Estimated by a model fitted to DFT

{"formula": "MgSe (100) (Fm-3m)/Sb2Te3 (0001) (R-3m) interface", "xc": "surrogate r²SCAN+rVV10", "interfacial work of separation [J m-2]": 0.3}
{"formula": "ZrC (100) (Fm-3m)/Ti5Si4 (001) (P41212) interface", "xc": "surrogate r²SCAN+rVV10", "interfacial work of separation [J m-2]": 3.14}
{"formula": "FeNi3 (100) (Pm-3m)/BaI2 (100) (Pnma) interface", "xc": "surrogate r²SCAN+rVV10", "remark": "this method failed a lab check: work of separation", "interfacial work of separation [J m-2]": 0.82}
{"formula": "Zr-terminated orthorhombic perovskite-type SrZrO3 (101)–Ir (111) interface", "xc": "surrogate r²SCAN+rVV10", "remark": "this method failed a lab check: a work of adhesion's change between two substrates", "interfacial work of separation [J m-2]": 1.48}
{"formula": "Nb2GaC (0001) (P63/mmc)/GaAs (111)A (F-43m) interface", "xc": "surrogate r²SCAN+rVV10", "remark": "this method failed a lab check: work of separation", "interfacial work of separation [J m-2]": 3.06}
{"formula": "Li2O (111) (Fm-3m)/Cr2O3 (0001) (R-3c) interface", "xc": "surrogate r²SCAN+rVV10", "interfacial work of separation [J m-2]": 1.79}
{"formula": "LaGa2 (0001) (P6/mmm)/Co2Si (001) (Pnma) interface", "xc": "surrogate r²SCAN+rVV10", "interfacial work of separation [J m-2]": 3.32}
{"formula": "P42/n Zr3Ge(100) on Im-3m Li(100)", "xc": "surrogate r²SCAN+rVV10", "interfacial work of separation [J m-2]": 1.82}
{"formula": "LaRh2 (110) (Fd-3m)/Ta (110) (Im-3m) interface", "xc": "surrogate r²SCAN+rVV10", "interfacial work of separation [J m-2]": 4.38}
{"formula": "Mn5Si3-type Ti5Si3 (10−10)–Y (0001) interface", "xc": "surrogate r²SCAN+rVV10", "remark": "this method has passed no lab check, and failed one on pairs that react", "interfacial work of separation [J m-2]": 3.05}
{"formula": "Ti3SiC2 (0001) (P63/mmc)/SrZn2P2 (10-11) (P-3m1) interface", "xc": "surrogate r²SCAN+rVV10", "remark": "this method failed a lab check: work of separation", "interfacial work of separation [J m-2]": 2.2}
{"formula": "I41/amd WB(001) on I41/amd HfSiO4(110)", "xc": "surrogate r²SCAN+rVV10", "remark": "this method failed a lab check: work of separation", "interfacial work of separation [J m-2]": 0.96}
{"formula": "In (110) (I4/mmm)/KAs (001) (P212121) interface", "xc": "surrogate r²SCAN+rVV10", "remark": "this method failed a lab check: work of separation", "interfacial work of separation [J m-2]": 0.47}
{"formula": "CaMoO4 (001) (I41/a)/Bi2Te3 (0001) (R-3m) interface", "xc": "surrogate r²SCAN+rVV10", "interfacial work of separation [J m-2]": 0.25}
{"formula": "Mn3Ga (001) (I4/mmm)/Cu2ZnSnS4 (100) (I-4) interface", "xc": "surrogate r²SCAN+rVV10", "remark": "this method failed a lab check: work of separation", "interfacial work of separation [J m-2]": 2.33}
{"formula": "TiSi (001) (Pnma)/YSi (010) (Cmcm) interface", "xc": "surrogate r²SCAN+rVV10", "interfacial work of separation [J m-2]": 1.83}
{"formula": "Mo5Si3 (101) (I4/mcm)/ZrTe (10-11) (P-6m2) interface", "xc": "surrogate r²SCAN+rVV10", "interfacial work of separation [J m-2]": 2.94}
{"formula": "P42/mnm GeO2(100) on P4/nmm SrHCl(001)", "xc": "surrogate r²SCAN+rVV10", "interfacial work of separation [J m-2]": 0.29}
{"formula": "LaBi (100) (Fm-3m)/PtSn2 (110) (Fm-3m) interface", "xc": "surrogate r²SCAN+rVV10", "interfacial work of separation [J m-2]": 1.14}
{"formula": "TbTe (100) (Fm-3m)/Pd16S7 (110) (I-43m) interface", "xc": "surrogate r²SCAN+rVV10", "interfacial work of separation [J m-2]": 2.16}
{"formula": "TbVO4 (110) (I41/amd)/ZnSiN2 (100) (Pna21) interface", "xc": "surrogate r²SCAN+rVV10", "interfacial work of separation [J m-2]": 1.34}
{"formula": "Mo3Ga (110) (Pm-3n)/Nb2Se3 (10-1) (P21/m) interface", "xc": "surrogate r²SCAN+rVV10", "interfacial work of separation [J m-2]": 2.3}
{"formula": "Nb6C5 (11-1) (C2/m)/BaGeO3 (001) (P212121) interface", "xc": "surrogate r²SCAN+rVV10", "remark": "this method failed a lab check: work of separation", "interfacial work of separation [J m-2]": 1.31}
{"formula": "TiIr3 (100) (Pm-3m)/RbCl (100) (Fm-3m) interface", "xc": "surrogate r²SCAN+rVV10", "remark": "this method failed a lab check: work of separation", "interfacial work of separation [J m-2]": 0.46}
{"formula": "Ta2B (001) (I4/mcm)/ZnRh2O4 (100) (Fd-3m) interface", "xc": "surrogate r²SCAN+rVV10", "remark": "this method failed a lab check: work of separation", "interfacial work of separation [J m-2]": 6.17}
{"formula": "Im-3m W(110) on Fm-3m Mg2Si(110)", "xc": "surrogate r²SCAN+rVV10", "remark": "this method failed a lab check: work of separation", "interfacial work of separation [J m-2]": 3.41}
{"formula": "InBi (001) (P4/nmm)/CuAu (001) (P4/mmm) interface", "xc": "surrogate r²SCAN+rVV10", "interfacial work of separation [J m-2]": 1.57}
{"formula": "NiS (11-20) (R3m)/CuI (100) (F-43m) interface", "xc": "surrogate r²SCAN+rVV10", "remark": "this method failed a lab check: work of separation", "interfacial work of separation [J m-2]": 0.53}
{"formula": "TaNi3 (001) (Pmmn)/La3TaO7 (110) (Cmcm) interface", "xc": "surrogate r²SCAN+rVV10", "remark": "this method failed a lab check: work of separation", "interfacial work of separation [J m-2]": 1.43}
{"formula": "YZn (100) (Pm-3m)/Ga2O3 (0001) (R-3c) interface", "xc": "surrogate r²SCAN+rVV10", "remark": "this method failed a lab check: work of separation", "interfacial work of separation [J m-2]": 2.89}
{"formula": "Ca3WO6 (010) (P21/c)/CuGaSe2 (110) (I-42d) interface", "xc": "surrogate r²SCAN+rVV10", "interfacial work of separation [J m-2]": 1.07}
{"formula": "Fm-3m TiN(100) on Fm-3m LaN(100)", "xc": "surrogate r²SCAN+rVV10", "remark": "this method failed a lab check: work of separation", "interfacial work of separation [J m-2]": 1.18}